Machine-learning estimates, not calculations

Cmcm VB (010)/Fm-3m PbS (100) by ML-r2SCAN+rVV10 (remark: this method failed a lab check: work of separation) -> work per unit area to separate the interface into two free surfaces 2.41 J/m^2